Approximate values from a learned model (not calculations).

Bi₃FeO₁₀PPb (#14), at 300 K / ML-r2SCAN+U / lattice contribution to thermal conductivity in the isotopically pure limit 0.89 W/(m K)
HfSr₆Te₈ (#65) / ML-hybrid DFT (HSE06) / estimated band gap 1.85 eV
junction between AlP and Al₀.₂₅Ga₀.₇₅As₀.₅₆₂₅P₀.₄₃₇₅, pseudomorphic on InP(110) / ML-HSE06+SOC (remark: this method failed a lab check) / valence band offset ΔEv (positive if lower in Al₀.₂₅Ga₀.₇₅As₀.₅₆₂₅P₀.₄₃₇₅) -0.58 eV
Cd₂Cs₂GdLaS₆ (#136) / ML-r2SCAN+rVV10 / hole effective mass mh* 1.30 m0
GeMg₅Pt₆ (#65), Pt–Ge exchange defect, charge: 0 / ML-DFT (r2SCAN) / energy cost of swapping two nearby atoms 0.77 eV
Li₂O₇P₂Ra (#15) / ML-DFT (r2SCAN) / bulk elastic modulus 58 GPa
Cd₄N₄Zr (#2), (22̄1) surface plane, from the bulk band edges / ML-hybrid DFT (HSE06) / ionization potential (IP) 4.89 eV
Cs₆PbSe₄ (#186) / ML-r2SCAN+rVV10 / static dielectric constant 8.6
In0.125Ga0.875As/In0.0625Al0.9375As on InP(001) / ML-HSE06+SOC (remark: this method failed a lab check) / valence band offset ΔEv (positive if lower in In₀.₀₆₂₅Al₀.₉₃₇₅As) 0.50 eV
B₃ClO₉Sr₅ (#2) / ML-DFT (r2SCAN) (remark: without LO-TO splitting) / highest-frequency Γ mode without LO–TO splitting 1330 1/cm
β-Al1.25In0.5Ga0.25O3/β-Al0.5In0.5GaO3 on β-Al0.5Ga1.5O3(−201) / an ML model of a dielectric-dependent hybrid+SOC (remark: this method failed a lab check) / valence band offset ΔEv (positive if lower in β-Al₀.₅In₀.₅GaO₃) -0.31 eV
amorphous Ir44H34Si22 oxynitride with 32% N / ML-r2SCAN with HSE06's shift (remark: a learned potential made the glass; this method failed a lab check) / estimated Eg (Tauc) 3.41 eV
Ge₂Mg₆Si (#71), (110) surface plane, from the bulk band edges / ML-DFT (r2SCAN) / ionization potential (IP) 3.27 eV
K₃P₁₁ (#60) / ML-DFT (r2SCAN) / hole effective mass mh* 4.6 m0
chalcopyrite CuBS₂(101)/tetragonal Ba₃SiO₅(001) junction / ML-r2SCAN+rVV10 with HSE06 band edges / valence band offset ΔEv (positive if lower in Ba₃SiO₅) -0.04 eV
BaCo₂O₃ (#141) / ML-DFT (r2SCAN) / estimated band gap 0.86 eV
K₂La₃N₉Nb₂O₉Ti₆ (#62) / ML-r2SCAN+rVV10 / G 58 GPa
Rh (rhodium metal), isolated Te impurity / ML-DFT (r2SCAN) / solution energy E_sol (elemental solute reference) 0.37 eV
As2CS (P63/mmc), (0001) surface / ML-DFT (r2SCAN) / work function 4.64 eV
fcc Au(111) on an orthorhombic LaGaO₃(001) substrate, fit 2 / ML-r2SCAN+rVV10 with HSE06 band edges (remark: this method failed a lab check) / electron barrier height 2.56 eV
In0.4375Ga0.5625As/In0.75Al0.25P on GaP(001) / ML-HSE06+SOC (remark: this method failed a lab check) / valence band offset ΔEv (positive if lower in In₀.₇₅Al₀.₂₅P) 0.70 eV
F₂₂Fe₃KTc₄Y (#2) / ML-r2SCAN+U / bulk elastic modulus 43.5 GPa
melt-quenched amorphous Hf₀.₇₉Si₀.₁₇Al₀.₀₄OxNy (N/(N+O) = 0.05) / ML-r2SCAN with HSE06's shift (remark: a learned potential made the glass; this method failed a lab check) / estimated Eg (Tauc) 4.94 eV
C₄MnNO₅ (#15), neutral oxygen vacancy, O-rich / ML-r2SCAN+rVV10 / formation energy 3.50 eV